At the ML-DFT (r2SCAN) level, Ir32GaIn31 (R3m) shows a shear modulus of 65 GPa.